Estimates, from a fitted model

Columns: ML-estimated bulk modulus [GPa]; ML-estimated formation enthalpy [eV/atom]; ML-estimated melting point [K]
MoFeHf is 180 -0.20 1975
Ba2.82Cd0.18GeS5 is 40.5 -1.78 1556
BeRb2Si3O8 is 66 -3.00 1472
CaN1.9O0.1 is 77 -0.69 1239
BeAu2O4 is 143 -0.94 1262
Yb0.97Ho0.03MnSi is 81 -0.56 1486
Y0.99La0.01As0.994P0.006O4 is 142 -2.72 1900
tetragonal AgEuAs2 (space group P4/nmm) is 55 -0.72 1235
CrSbTeS2 is 42.1 -0.49 1071
rhombohedral Al4C (space group R-3m) is 114 -0.08 1486
Ni4Sb9.3Sn2.7 (space group Im-3) is 81 -0.21 935
La2Fe3O8 is 147 -2.61 1815
Ru0.11Ir0.89 is 337 0.00 2533
Pr3LuRu3O11 is 175 -2.60 1944
Se2O5F2 is 15.1 -0.92 306
InSCl is 23.6 -1.04 952
CdB4H14 is 10.9 0.02 312
In0.81Fe0.19Sb is 51 -0.11 733
Cs2Br5 is 8.1 -1.24 552
Rb2MgSe2O6 is 41.1 -1.78 1027
GdNb2C is 132 -0.45 2116
TaLa is 65 0.11 1651
TiY4Si2Cl6O9 is 77 -3.19 1409
InO is 93 -1.59 1596